Crystal, Method, Remark, Result
"Sr0.5Pb0.5HfO3–LaSc0.75Y0.25O3 heterointerface, coherently strained to (001)-oriented KNbO3", an ML model of a dielectric-dependent hybrid + spin-orbit coupling, this method failed a lab check, CBO (LaSc0.75Y0.25O3 relative to Sr0.5Pb0.5HfO3) 1.84 eV
"Na0.5Ag0.5NbO3–LaGa0.5In0.5O3 heterointerface, coherently strained to (001)-oriented BaSnO3", an ML model of a dielectric-dependent hybrid + spin-orbit coupling, this method failed a lab check, CBO (LaGa0.5In0.5O3 relative to Na0.5Ag0.5NbO3) 1.86 eV
"KTa0.75Sb0.25O3–NaTa0.5Sb0.5O3 heterointerface, coherently strained to (001)-oriented Ba0.5Pb0.5TiO3", an ML model of a dielectric-dependent hybrid + spin-orbit coupling, this method failed a lab check, CBO (NaTa0.5Sb0.5O3 relative to KTa0.75Sb0.25O3) 0.70 eV
"BaHf0.75Ti0.25O3–BaSnO3 heterointerface, coherently strained to (001)-oriented LaSc0.25In0.75O3", an ML model of a dielectric-dependent hybrid + spin-orbit coupling, this method failed a lab check, CBO (BaSnO3 relative to BaHf0.75Ti0.25O3) -1.65 eV
NaTa0.25Sb0.75O3/KSbO3 on Sr0.5Pb0.5TiO3(001), an ML model of a dielectric-dependent hybrid + spin-orbit coupling, this method failed a lab check, CBO (KSbO3 relative to NaTa0.25Sb0.75O3) -2.60 eV
"β-Al0.75In0.25GaO3–β-Al0.5In0.25Ga1.25O3 heterointerface, coherently strained to (001)-oriented β-Al0.25Ga1.75O3", an ML model of a dielectric-dependent hybrid + spin-orbit coupling, this method failed a lab check, CBO (β-Al0.5In0.25Ga1.25O3 relative to β-Al0.75In0.25GaO3) -0.25 eV
"Sr0.5Pb0.5HfO3–KNbO3 heterointerface, coherently strained to (001)-oriented NaSbO3", an ML model of a dielectric-dependent hybrid + spin-orbit coupling, this method failed a lab check, CBO (KNbO3 relative to Sr0.5Pb0.5HfO3) -1.92 eV
"YAl0.25In0.75O3–PbHf0.25Sn0.75O3 heterointerface, coherently strained to (001)-oriented Ba0.5Sr0.5HfO3", an ML model of a dielectric-dependent hybrid + spin-orbit coupling, this method failed a lab check, CBO (PbHf0.25Sn0.75O3 relative to YAl0.25In0.75O3) -0.94 eV
"CaHfO3–NaTaO3 heterointerface, coherently strained to (001)-oriented Ba0.5Sr0.5Sn0.5Ge0.5O3", an ML model of a dielectric-dependent hybrid + spin-orbit coupling, this method failed a lab check, CBO (NaTaO3 relative to CaHfO3) -2.27 eV
Ca0.5Pb0.5HfO3/YLuO3 on PbZr0.5Hf0.5O3(001), an ML model of a dielectric-dependent hybrid + spin-orbit coupling, this method failed a lab check, CBO (YLuO3 relative to Ca0.5Pb0.5HfO3) 1.32 eV
β-Al0.75In0.5Ga0.75O3/β-Ga2O3 on β-Al0.5Ga1.5O3(010), an ML model of a dielectric-dependent hybrid + spin-orbit coupling, this method failed a lab check, CBO (β-Ga2O3 relative to β-Al0.75In0.5Ga0.75O3) 0.09 eV
β-In0.5Ga1.5O3/β-Al1.5Ga0.5O3 on β-Al1.25In0.25Ga0.5O3(001), an ML model of a dielectric-dependent hybrid + spin-orbit coupling, this method failed a lab check, CBO (β-Al1.5Ga0.5O3 relative to β-In0.5Ga1.5O3) 1.70 eV
SrSn0.25Ti0.75O3/SrSnO3 on BaTiO3(001), an ML model of a dielectric-dependent hybrid + spin-orbit coupling, this method failed a lab check, CBO (SrSnO3 relative to SrSn0.25Ti0.75O3) 0.02 eV
"BaHf0.5Ge0.5O3–KSbO3 heterointerface, coherently strained to (001)-oriented SrTiO3", an ML model of a dielectric-dependent hybrid + spin-orbit coupling, this method failed a lab check, CBO (KSbO3 relative to BaHf0.5Ge0.5O3) -4.04 eV
"PbTiO3–BiScO3 heterointerface, coherently strained to (001)-oriented NaNbO3", an ML model of a dielectric-dependent hybrid + spin-orbit coupling, this method failed a lab check, CBO (BiScO3 relative to PbTiO3) 1.01 eV
"β-Al0.25In0.25Ga1.5O3–β-Al1.5Ga0.5O3 heterointerface, coherently strained to (−201)-oriented β-Al0.75Ga1.25O3", an ML model of a dielectric-dependent hybrid + spin-orbit coupling, this method failed a lab check, CBO (β-Al1.5Ga0.5O3 relative to β-Al0.25In0.25Ga1.5O3) 1.18 eV